Output of a DFT surrogate for possibly hypothetical materials (not first-principles results)

ML-r²SCAN+rVV10 run on ML MoSi2N4/TiSe2 finished: unrelaxed W_sep = 0.29 J/m²
ML-r²SCAN+rVV10 run on ML PtSe2/TiN(100) finished: unrelaxed W_sep = 1.02 J/m²
ML-r²SCAN+rVV10 run on ML BiOBr/HfN(100) finished: unrelaxed W_sep = 0.97 J/m²
ML-r²SCAN+rVV10 run on ML WS2/WSi2(110) finished: unrelaxed W_sep = 0.69 J/m²
ML-r²SCAN+rVV10 run on ML GaS/Ga(010) finished: unrelaxed W_sep = 0.23 J/m²
ML-r²SCAN+rVV10 run on ML MoSe2/Nb2CS2 finished: unrelaxed W_sep = 0.37 J/m²
ML-r²SCAN+rVV10 run on monolayer BiOI on Ga(010) finished: unrelaxed W_sep = 0.26 J/m²
ML-r²SCAN+rVV10 run on ML WSSe (S side down)/Ru(10-11) finished: unrelaxed W_sep = 1.58 J/m²
ML-r²SCAN+rVV10 run on ML PbI2/Ti3C2Cl2 finished: unrelaxed W_sep = 0.19 J/m²
ML-r²SCAN+rVV10 run on ML GeS/NiAl(110) finished: unrelaxed W_sep = 1.31 J/m²
ML-r²SCAN+rVV10 run on ML InSe/W(110) finished: unrelaxed W_sep = 4.24 J/m²
ML-r²SCAN+rVV10 run on ML WSe2/NbS2 finished: unrelaxed W_sep = 0.36 J/m²
ML-r²SCAN+rVV10 run on ML HfSe2/VTe2 finished: unrelaxed W_sep = 0.27 J/m²
ML-r²SCAN+rVV10 run on monolayer WSi2N4 on VTe2 finished: unrelaxed W_sep = 0.29 J/m²
ML-r²SCAN+rVV10 run on ML PtSe2/Ag(111) finished: unrelaxed W_sep = 0.90 J/m²
ML-r²SCAN+rVV10 run on ML WSi2N4/NiSi2(110) finished: unrelaxed W_sep = 0.34 J/m²
ML-r²SCAN+rVV10 run on ML MoSSe (S side down)/TiN(100) finished: unrelaxed W_sep = 0.82 J/m²
ML-r²SCAN+rVV10 run on ML Sb2Te3/Pd(100) finished: unrelaxed W_sep = 2.36 J/m²
ML-r²SCAN+rVV10 run on monolayer SnS2 on Ag(111) finished: unrelaxed W_sep = 0.88 J/m²
ML-r²SCAN+rVV10 run on ML BiOCl/Os(0001) finished: unrelaxed W_sep = 0.46 J/m²
ML-r²SCAN+rVV10 run on ML ZrNCl/PdTe2 finished: unrelaxed W_sep = 0.20 J/m²
ML-r²SCAN+rVV10 run on ML ZrS3/NbN(100) finished: unrelaxed W_sep = 2.65 J/m²
ML-r²SCAN+rVV10 run on ML PbI2/Pb(111) finished: unrelaxed W_sep = 0.25 J/m²
ML-r²SCAN+rVV10 run on ML BiOCl/ZrSiSe finished: unrelaxed W_sep = 0.22 J/m²
ML-r²SCAN+rVV10 run on monolayer HfS2 on IrTe2 finished: unrelaxed W_sep = 0.26 J/m²
ML-r²SCAN+rVV10 run on ML PtS2/AuAl2(111) finished: unrelaxed W_sep = 1.14 J/m²
ML-r²SCAN+rVV10 run on ML Sb2Te3/Ni(100) finished: unrelaxed W_sep = 2.68 J/m²
ML-r²SCAN+rVV10 run on ML BiOI/graphite finished: unrelaxed W_sep = 0.26 J/m²
ML-r²SCAN+rVV10 run on ML HfSe2/Co(10-10) finished: unrelaxed W_sep = 1.08 J/m²
ML-r²SCAN+rVV10 run on ML GaTe/Td-MoTe2 finished: unrelaxed W_sep = 0.22 J/m²
ML-r²SCAN+rVV10 run on ML α-In2Se3 (tetrahedral In down)/Pt3Sn(111) finished: unrelaxed W_sep = 0.49 J/m²
ML-r²SCAN+rVV10 run on ML ZrSe2/Ta(111) finished: unrelaxed W_sep = 2.25 J/m²